# Learned estimates of DFT results for possibly hypothetical materials (not first-principles results)

ML-r2SCAN predicts that a-Si-Sc-Mg-Al-O-N (cation ratio Si:Sc:Mg:Al = 37:30:27:6, N/(N+O) = 0.23) (remark: a learned potential made the glass) has a form. energy of -2.70 eV per atom.
ML-r2SCAN gives an intermetallic LaSnRu(001) slab (Cmcm) a work function of 3.41 eV.